{"compound": "NdNi4Th", "space_group": "No. 191", "method": "ML-r2SCAN", "remark": "4f levels left out", "predicted band gap [eV]": 0.00}
{"compound": "a-Ga63Cu4B33", "method": "ML-r2SCAN", "remark": "a learned potential made the glass", "density [g/cm³]": 5.74}
{"compound": "(001)-oriented PdRh2Sc3 surface", "space_group": "No. 123", "method": "ML-RPBE", "adsorption energy of H by RPBE [eV]": -0.52}
{"compound": "ZrO2 with a crystalline WZr metal gate", "method": "ML-r2SCAN", "remark": "a learned potential made the glass", "unrelaxed work of separation [J/m²]": 4.07}
{"compound": "(01-13)-oriented C3Ta5W surface", "space_group": "No. 156", "method": "ML-r2SCAN", "surface energy [J/m2]": 2.88}
{"compound": "Ti0.8Zn0.2O1.8/GaN", "method": "ML-r2SCAN with hybrid band edges", "remark": "a learned potential made the glass; this method failed a lab check", "electron barrier [eV]": 0.77}
{"compound": "P4/nmm LaCuOSe(100) contacted by Im-3m Ta(100)", "method": "ML-r2SCAN+rVV10 with HSE06 band edges", "remark": "this method failed a lab check", "electron barrier [eV]": 0.99}
{"compound": "barium metaniobate (BaNb2O6)", "space_group": "No. 51", "method": "ML-GW (G0W0@r2SCAN)", "predicted band gap [eV]": 3.69}
{"compound": "N21Sc7W9Zr2", "space_group": "No. 160", "method": "ML-r2SCAN", "mean linear thermal expansion at 300 K [ppm/K]": 5.3}
{"compound": "TiFe2Co5", "space_group": "Pbam", "system": "(041) surface", "method": "ML-r2SCAN", "surface energy [J/m2]": 2.46}
{"compound": "P-3m1 SrZn2P2(10-11)/F-43m CdTe(110) interface", "method": "ML-r2SCAN+rVV10 with HSE06 band edges", "valence offset (film less substrate) [eV]": 0.69}
{"compound": "melt-quenched amorphous 44.9Ta2O5-42SiO2-13TiO2 (mol%)", "method": "ML-r2SCAN+rVV10", "remark": "a learned potential made the glass", "density [g/cm³]": 5.72}
{"compound": "Zr3Si2 on InGaAs2(110)", "method": "ML-r2SCAN with HSE06 band edges", "remark": "this method failed a lab check", "electron barrier [eV]": -0.11}
{"compound": "β-Al0.75Ga1.25O3/β-Al1.25In0.5Ga0.25O3 on β-Al0.75In0.25GaO3(010)", "method": "an ML model of a dielectric-dependent hybrid+SOC", "remark": "this method failed a lab check", "electron barrier from the first layer into the second [eV]": -0.38}
{"compound": "P4_2/mmc PtS(101) contacted by P-62m TaN(10-10)", "method": "ML-r2SCAN+rVV10 with HSE06 band edges", "remark": "this method failed a lab check", "electron barrier [eV]": 0.68}
{"compound": "melt-quenched amorphous 74.2ZrO2-25.8Al2O3 (mol%)", "method": "ML-r2SCAN+rVV10", "remark": "a learned potential made the glass", "formation energy [eV/atom]": -3.49}